amorphous As-Si (7 at.% Si, balance As, mass density 3.483 g cm⁻³) by ML-r2SCAN meta-GGA (remark: a learned potential made the glass) → zero-frequency dielectric constant 18
BiCu$_{2}$SbS$_{4}$(001) slab (P2$_{1}$, No. 4) by ML-r2SCAN meta-GGA → valence band maximum below the vacuum level 5.0 eV
Cr(110) on GeO2(100) (rutile structure) by ML-r²SCAN+rVV10 (remark: this method failed a lab check) → ideal work of separation 2.8 J/m2
Y$_{14}$MgIr$_{9}$Rh$_{8}$ (I4/m, No. 87) by ML-r2SCAN meta-GGA → ρ(300 K) 13 micro-ohm cm
KMgH$_{3}$(110)/InP(100) stack, coincidence cell 2 by ML-r²SCAN+rVV10 with HSE06 band edges → valence band offset ΔE$_{v}$ (positive if lower in the substrate) -1.6 eV
RaBe$_{3}$O$_{4}$ (P-62c, No. 190), H$_\text{i}$ center by ML-r²SCAN with HSE06 band edges (remark: further charges may be stable) → (0/+1) level relative to the valence band maximum 3.4 eV
amorphous zirconium lanthanum oxide (La/(Zr+La) = 0.27) by ML-r2SCAN meta-GGA (remark: a learned potential made the glass) → zero-frequency dielectric constant 24
tetragonal YSi$_{2}$(001) on a hexagonal MoS$_{2}$(0001) substrate, coincidence cell 2 by ML-r²SCAN+rVV10 with HSE06 band edges (remark: this method failed a lab check) → electron injection barrier 0.4 eV